La2IrGa3Sn4 in P-4m2 | ML-r2SCAN meta-GGA | predicted band gap with spin-orbit coupling 0.0 eV